Ca2 Hg1 Se3 (space group P$\bar{3}$, No. 147), 300 K by ML-r²SCAN+rVV10 → isotopically pure lattice thermal conductivity 1.00 W/(m K)